Approximate values from a learned model for materials that may not exist.

[ML-r2SCAN+rVV10] Na4Ag2BiSb (space group I222): energy distance from the lowest conduction band to the next = 0.38 eV
[ML-DFT-r2SCAN] ZrWO5 (space group C2/c): energy distance from the lowest conduction band to the next = 0.39 eV
[ML-r2SCAN+rVV10] Rb3Bi2ScSe6 (space group C2/m): energy distance from the lowest conduction band to the next = 0.40 eV
[ML-r2SCAN+rVV10] CaCuScTe3 (space group P2_1/m): energy distance from the lowest conduction band to the next = 0.29 eV
[ML-DFT-r2SCAN] Ti3Nb3Al2GaO18 (space group P-1): energy distance from the lowest conduction band to the next = 0.06 eV
[ML-DFT-r2SCAN] La24Al7MoO48 (space group Cm): energy distance from the lowest conduction band to the next = 0.34 eV
[ML-DFT-r2SCAN] K3RbCa2C4S12 (space group R-3m): energy distance from the lowest conduction band to the next = 0.06 eV
[ML-DFT-r2SCAN] Na7C2BrCl2 (space group I4/mmm): energy distance from the lowest conduction band to the next = 0.51 eV
[ML-DFT-r2SCAN] K2SiTe3O12 (space group R-3m): energy distance from the lowest conduction band to the next = 3.86 eV
[ML-DFT-r2SCAN] Li4Lu3InS8 (space group R-3m): energy distance from the lowest conduction band to the next = 1.18 eV
[ML-r2SCAN+rVV10] Ca2Cd2Te3Se (space group C2): energy distance from the lowest conduction band to the next = 0.75 eV
[ML-r2SCAN+rVV10] Sr5As2OSe (space group Cmc2_1): energy distance from the lowest conduction band to the next = 0.43 eV
[ML-r2SCAN+rVV10] Si2H8Cl5Sn2N (space group P2_1/c): energy distance from the lowest conduction band to the next = 0.00 eV
[ML-r2SCAN+rVV10] K2CdGeO4 (space group P-1): energy distance from the lowest conduction band to the next = 2.65 eV
[ML-DFT-r2SCAN] Li6BP(PO4)2 (space group Imm2): energy distance from the lowest conduction band to the next = 0.80 eV
[ML-DFT-r2SCAN] KVO3 (space group Pnma): energy distance from the lowest conduction band to the next = 0.00 eV
[ML-DFT-r2SCAN] CaYAl3S7 (space group P2_1): energy distance from the lowest conduction band to the next = 0.14 eV
[ML-DFT-r2SCAN] InNb3(PO4)6 (space group R3): energy distance from the lowest conduction band to the next = 0.02 eV
[ML-DFT-r2SCAN] Cs2Si(GaO3)2 (space group C2/c): energy distance from the lowest conduction band to the next = 1.68 eV
[ML-r2SCAN+rVV10] C18H24N6CaPo4 (space group C2): energy distance from the lowest conduction band to the next = 0.18 eV
[ML-DFT-r2SCAN] LaGdTl2Si2O10 (space group P3_121): energy distance from the lowest conduction band to the next = 1.80 eV
[ML-DFT-r2SCAN] KAgGeF6 (space group P312): energy distance from the lowest conduction band to the next = 3.57 eV
[ML-DFT-r2SCAN] TiCuGeO5 (space group P-1): energy distance from the lowest conduction band to the next = 0.12 eV
[ML-r2SCAN+rVV10] Cd9SbTeI6N (space group P-1): energy distance from the lowest conduction band to the next = 0.76 eV
[ML-r2SCAN+rVV10] Sr3GeTe4 (space group Pmn21): energy distance from the lowest conduction band to the next = 0.04 eV
[ML-DFT-r2SCAN] CsBiP4O12 (space group P2_1/c): energy distance from the lowest conduction band to the next = 0.00 eV
[ML-r2SCAN+rVV10] KAcTiS4 (space group P2_1/m): energy distance from the lowest conduction band to the next = 0.16 eV
[ML-DFT-r2SCAN] MgPd(SeO3)2 (space group C2/c): energy distance from the lowest conduction band to the next = 0.10 eV
[ML-r2SCAN+rVV10] RbLiCeSe3 (space group P2_1/m): energy distance from the lowest conduction band to the next = 0.01 eV
[ML-DFT-r2SCAN] Cs3KSi4 (space group Cmcm): energy distance from the lowest conduction band to the next = 0.06 eV
[ML-r2SCAN+rVV10] HgNiS2 (space group C2/m): energy distance from the lowest conduction band to the next = 0.61 eV
[ML-r2SCAN+rVV10] Tl5AuS12 (space group P2_1): energy distance from the lowest conduction band to the next = 0.12 eV